Estimates from a network trained on simulations for real and hypothetical materials (not calculations).

According to ML-r²SCAN, tetragonal Rb4V2O7 (space group I4cm, #108) has a hole mass (along c) of 13.6 m_e.

At the ML-r2SCAN with HSE06 band edges level, diamond(110) contacted by CaGe (remark: this method failed a lab check) shows a hole barrier of 1.33 eV.